According to ML-hybrid DFT (HSE06), orthorhombic Li₁₀Mg₂Sn₃Pb₅Se₂₀ [Pnma, No. 62] has an estimated band gap including spin-orbit coupling of 1.37 eV.

According to ML-hybrid DFT (HSE06), triclinic RbLiS₂O₇ [P1̄, No. 2] has an estimated band gap including spin-orbit coupling of 7.60 eV.

According to ML-DFT (r2SCAN), Mg2CdPd12Au3 [Fmmm] has an estimated band gap including spin-orbit coupling of 0.00 eV.

At the ML-HSEsol level, ZnTi2O6 [C2/m] shows an estimated band gap including spin-orbit coupling of 3.57 eV.

According to ML-DFT (r2SCAN), trigonal ThAg₂As₂ [P3̄m1, No. 164] has an estimated band gap including spin-orbit coupling of 0.80 eV.

At the ML-DFT (r2SCAN) level, rhombohedral BaPo(BO₃)₂ [R3̄, No. 148] shows an estimated band gap including spin-orbit coupling of 3.00 eV.

According to ML-hybrid DFT (HSE06), monoclinic C₆H₆F₄As₂O₃ [P2₁, No. 4] has an estimated band gap including spin-orbit coupling of 5.18 eV.

At the ML-hybrid DFT (HSE06) level, monoclinic PaSeOF₇ [P2₁, No. 4] shows an estimated band gap including spin-orbit coupling of 5.51 eV.

At the ML-HSE06+D3 level, tetragonal Sc₂SbAs [I4̄2d, No. 122] shows an estimated band gap including spin-orbit coupling of 0.27 eV.

At the ML-DFT (r2SCAN) level, Fe2AuZn3 [Cmmm] shows an estimated band gap including spin-orbit coupling of 0.00 eV.

At the ML-GW (G₀W₀@r2SCAN) level, AgMgZnF5 [C2/c] shows an estimated band gap including spin-orbit coupling of 5.95 eV.

At the ML-DFT (r2SCAN) level, MgIrPtGa2 [P4/nmm] shows an estimated band gap including spin-orbit coupling of 0.00 eV.